Machine-learning estimates, not calculations

Task: estimate the estimated r2SCAN+rVV10 result for trigonal AgScSe2(10-10) on hexagonal zinc oxide (10-10).
Answer: work of separation 0.85 J m-2

Task: estimate the estimated r2SCAN+rVV10 result for Ia-3 Pr2O3(110) on Pnma YFeO3(001).
Answer: work of separation 1.83 J m-2

Q: What does estimated r2SCAN+rVV10 give for Ti-terminated Ti2GaC(0001) covered by molybdenum(110) (remark: this method has passed no lab check, and failed one on pairs that react)?
A: The work of separation is 5 J m-2.

Q: What does estimated r2SCAN+rVV10 give for hexagonal ThIr5(10-10) on orthorhombic yttrium orthoaluminate (001) (remark: this method failed a lab check: work of separation)?
A: The work of separation is 2.32 J m-2.

Q: What does estimated r2SCAN+rVV10 give for Cmcm FeAl6(100) on R-3m CdCN2(01-12) (remark: this method failed a lab check: work of separation)?
A: The work of separation is 1.24 J m-2.

Q: What does estimated r2SCAN+rVV10 give for hexagonal manganese bismuth (10-10) on cubic Mo3Ga(110)?
A: The work of separation is 2.91 J m-2.

Task: estimate the estimated r2SCAN+rVV10 result for P63/mmc Hf2S(0001) on I-4 Ti3Ge(101).
Answer: work of separation 3.47 J m-2

Task: estimate the estimated r2SCAN+rVV10 result for hexagonal strontium(10-11) on orthorhombic tantalum monoboride (001).
Answer: work of separation 1.94 J m-2

Task: estimate the estimated r2SCAN+rVV10 result for hexagonal ruthenium(0001) on rhombohedral Ba3Nb2O8(0001) (remark: this method failed a lab check: work of separation).
Answer: work of separation 0.5 J m-2

Q: What does estimated r2SCAN+rVV10 give for tetragonal niobium arsenide (101) on hexagonal cadmium sulfide (10-10) (remark: this method failed a lab check: work of separation)?
A: The work of separation is 1.19 J m-2.

Q: What does estimated r2SCAN+rVV10 give for Ti(0001) on Mo5Si3(101) (W5Si3 structure) (remark: this method has passed no lab check, and failed one on pairs that react)?
A: The work of separation is 4.87 J m-2.

Task: estimate the estimated r2SCAN+rVV10 result for hexagonal dysprosium(0001) on cubic holmium monotelluride (100).
Answer: work of separation 1.56 J m-2